Rough figures, taken from calculations and perturbed at random

Compound, Case, Functional, Reaction energy gain for B_C(-1) + v_C(+1) → B_C–v_C(0) [eV]
3C-SiC, B_C-V_C complex, approximate HSE06, 1.06